Within ML-r2SCAN, Ge4LaO12Sr3 (Im-3m) is found to have a bulk modulus K of 189 GPa.
Within ML-r2SCAN, Cr2O8Sc2Ti (C2/m) (remark: without LO-TO splitting) is found to have a top zone-centre optical mode of 724 cm^-1.
Within ML-r2SCAN, Nb8P3Rh4Se12 (Pbam) is found to have an estimated E_gap of 0.00 eV.
Within ML-r2SCAN+rVV10, the AsMg3P2Y (201) surface (C2/m) (from the bulk band edges) is found to have an E_vac − E_VBM of 4.16 eV.
Nb0.51Si0.28Pb0.21O2.045 glass was studied in ML-r2SCAN+rVV10 (remark: a learned potential made the glass), where its density (d) equals 4.60 g/cm³.
Within ML-r2SCAN+rVV10, the WFeCl5 homobilayer (remark: this method failed a lab check) is found to have a W_sep of 0.214 J/m².
Within ML-r2SCAN+rVV10 with HSE06 band edges, Bi(0001) on SrHfO3(001) (orthorhombic perovskite structure) is found to have an n-type SBH of 2.53 eV.
the Al8Cl3H2K15NO28Sm7 (01-1) surface (P1) was studied in ML-r2SCAN, where its specific surface energy equals 0.79 J/m².
Within ML-r2SCAN+rVV10, MoSe2(0001) [P6_3/mmc] covered by AlN(10-10) [P6_3mc] (remark: this method failed a lab check) is found to have an ideal work of separation of 0.50 J/m².
Dilute-limit Ir incorporation in La (P6_3/mmc) was studied in ML-r2SCAN, where its impurity solution energy relative to its pure element equals -0.82 eV.
Within ML-PBEsol, OY2 (I4_1/amd) is found to have a modulus of rigidity of 50 GPa.
Within ML-r2SCAN+rVV10, the (011) surface of KMgHF2 (Pmma) is found to have a specific surface energy of 0.69 J/m².
Within ML-r2SCAN, ordered CdSe0.25S0.75 (P-43m) is found to have an optical dielectric constant of 5.74.
BCsF16Sr6 (C2/m) was studied in ML-HSE06, where its estimated E_gap equals 8.28 eV.
Si0.37W0.29Y0.19Ta0.15O2.27 glass was studied in ML-r2SCAN+rVV10 (remark: a learned potential made the glass), where its density (d) equals 4.80 g/cm³.
Si0.68Sr0.21Mg0.11O1.68 glass was studied in an ML model of a learned potential, where its mass per unit volume equals 2.84 g/cm³.
Within ML-r2SCAN with HSE06 band edges, Zr3Au on In2AsP(110) (remark: this method failed a lab check) is found to have an n-type SBH of -0.08 eV.
BiAsO3 (R3c) (at 300 K) was studied in ML-r2SCAN, where its κ_lat without phonon-isotope scattering equals 1.95 W m-1 K-1.
Within ML-r2SCAN, a film of AlW on HfO2, interfacial oxygen 2 nm⁻² (remark: a learned potential made the glass; this method failed a lab check) is found to have an effective work function of the metal on the dielectric of 3.77 eV.
Within ML-r2SCAN+D4, Hf3SSi2 (Pmmn) is found to have a modulus of rigidity of 87 GPa.
Fe3Si in contact with AlN(10-10) was studied in ML-r2SCAN with HSE06 band edges (remark: this method failed a lab check), where its n-type SBH equals 2.66 eV.
As3ClHO9Tm (P4/nmm) (temperature: 300) was studied in ML-r2SCAN+D4, where its isotope-pure κph at T = 300 K, averaged over directions (BTE, r2SCAN) equals 2.33 W m-1 K-1.
Within ML-r2SCAN+rVV10 with HSE06 band edges, a film of CsBr(110) [Pm-3m] on MoTe2(0001) [P6_3/mmc], fit 2 is found to have a VBM of the film relative to the substrate of -1.26 eV.
Sn2Te6U (C2/c) was studied in ML-HSE06, where its estimated E_gap equals 0.26 eV.